Machine-learning estimates, not calculations

Ni(111) coating on HfSi2(111) (C49 type) by ML-r2SCAN+rVV10 (remark: this method has passed no lab check, and failed one on pairs that react) → ideal work of separation 4.1 J m-2
Pm-3m SrTl(110) on R3m MoS2(0001) by ML-r2SCAN+rVV10 (remark: this method failed a lab check: work of separation) → ideal work of separation 0.9 J m-2
ScS(100)/LaN(100) junction by ML-r2SCAN+rVV10 (remark: this method failed a lab check: work of separation) → ideal work of separation 2.3 J m-2
SnS2(0001)/LuNbO4(22-1) junction by ML-r2SCAN+rVV10 → ideal work of separation 0.3 J m-2
YGa2(10-11)/TaB(001) junction by ML-r2SCAN+rVV10 → ideal work of separation 3 J m-2
LuPd(110)/NbAs2(001) junction by ML-r2SCAN+rVV10 → ideal work of separation 3.3 J m-2
Fm-3m NaBr(100) on Pnma PbCl2(100) by ML-r2SCAN+rVV10 → ideal work of separation 0.2 J m-2
P63/mmc Tc(10-10) on Fm-3m Pt(100) by ML-r2SCAN+rVV10 → ideal work of separation 5.5 J m-2